Estimates, from a fitted model

Columns: ML-estimated band gap [electron volts]; ML-estimated highest optical mode frequency [cm⁻¹]; ML-estimated volume per atom [Å³]
FeB3H2O7 3.01, 2324, 8.52
In0.1Ga1.9Te3 1.12, 248, 31.3
Ru0.06Fe0.94Al2O4 2.94, 795, 9.70
Cu2Sn0.66Si0.34S3 1.37, 506, 19.30
LiCr3F10 3.87, 677, 11.69
Cu3Sn0.2Sb0.8S4 0.91, 344, 19.62
cubic SbO2F [Pm-3m] 3.48, 888, 12.86
SmLi3Ba3Nb4O16 3.73, 856, 13.23